# Learned estimates of DFT results for known or invented materials

[ML-r2SCAN] rhombohedral Sr₄Zr₁₁Nb₃O₁₆ in No. 160: ρ(300 K) = 72 uOhm cm
[ML-PBEsol] Sc5AlSi2N in C2/c: ρ(300 K) = 132 uOhm cm
[ML-PBEsol] trigonal Ba₂As₂Ru₄Pt in No. 164: ρ(300 K) = 50 uOhm cm
[ML-PBEsol] monoclinic CaInSbMo₃C₃ in No. 13: ρ(300 K) = 45 uOhm cm
[ML-r2SCAN] tetragonal GdPd₅Ag₂ in No. 139: ρ(300 K) = 10 uOhm cm
[ML-r2SCAN] ReRuOs in P21/m: ρ(300 K) = 11 uOhm cm
[ML-r2SCAN] tetragonal SrNi₂P₂ in No. 139: ρ(300 K) = 29 uOhm cm
[ML-r2SCAN] tetragonal La₅Ru₂Pt in No. 140: ρ(300 K) = 164 uOhm cm
[ML-r2SCAN] tetragonal SrNi₂GeAs in No. 107: ρ(300 K) = 33 uOhm cm
[ML-PBEsol] cubic Te₃Ir in No. 221: ρ(300 K) = 25 uOhm cm
[ML-PBEsol+SOC] monoclinic HoAg₇Pt₄Au₄ in No. 7: ρ(300 K) = 10 uOhm cm
[ML-PBEsol+SOC] hexagonal Zr₁₅Ta₅Be₄Sb₁₂ in No. 193: ρ(300 K) = 74 uOhm cm